ML estimates (not first-principles results).

Calculations on the (110) surface of zinc blende MgO (from the bulk band edges) with ML-r2SCAN yield an ionisation energy of 6.12 eV.

Calculations on the (11-23) surface of rhombohedral Ba4TeSe3 (R3m, #160) (from the bulk band edges) with ML-r2SCAN+rVV10 yield an ionisation energy of 4.46 eV.

With ML-r2SCAN, we obtain for the (01-12) surface of rhombohedral NaCa3AtO6 (R-3c, #167) (from the bulk band edges) an ionisation energy of 3.66 eV.

Calculations on the (023) surface of AlNbMoO7 (P-1) (from the bulk band edges) with ML-HSE06 yield an ionisation energy of 8.95 eV.

With ML-HSE06, we obtain for the (100) surface of La2GeP2O2 (P-4m2) (from the bulk band edges) an ionisation energy of 4.19 eV.

Calculations on the (011) surface of triclinic Bi2BeB2O7 (P-1, #2) (from the bulk band edges) with ML-r2SCAN yield an ionisation energy of 6.14 eV.

With ML-r2SCAN, we obtain for the (110) surface of Y3Mg2AlSi2O12 garnet (I41/acd, #142) (from the bulk band edges) an ionisation energy of 6.60 eV.

With ML-HSE06, we obtain for the (100) surface of Be3ZnTe4 (Cmmm) (from the bulk band edges) an ionisation energy of 5.34 eV.

With ML-r2SCAN, we obtain for the (3-1-21) surface of rhombohedral U2Ti3O8 (R3, #146) (from the bulk band edges) an ionisation energy of 3.24 eV.

Calculations on the (010) surface of triclinic Sm2SiO4(CN2) (P-1, #2) (from the bulk band edges) with ML-r2SCAN (remark: 4f levels left out) yield an ionisation energy of 6.20 eV.

With ML-r2SCAN, we obtain for the (10-14) surface of rhombohedral InAl(BO3)2 (R-3, #148) (from the bulk band edges) an ionisation energy of 8.07 eV.

With ML-r2SCAN, we obtain for the (1-20) surface of triclinic Ba2HTeO6 (P1, #1) (from the bulk band edges) an ionisation energy of 4.82 eV.

Calculations on the (001) surface of orthorhombic Cd3(GaO3)2 (Pnnm, #58) (from the bulk band edges) with ML-HSE06 yield an ionisation energy of 6.44 eV.

With ML-HSE06, we obtain for the (10-10) surface of hexagonal Y2Ti3O9 (P63/m, #176) (from the bulk band edges) an ionisation energy of 7.93 eV.

Calculations on the (100) surface of cubic La3Bi5O12 (I213, #199) (from the bulk band edges) with ML-r2SCAN yield an ionisation energy of 4.85 eV.

With ML-r2SCAN, we obtain for the (110) surface of monoclinic K3Sr2RuO6 (C2/m, #12) (from the bulk band edges) an ionisation energy of 2.75 eV.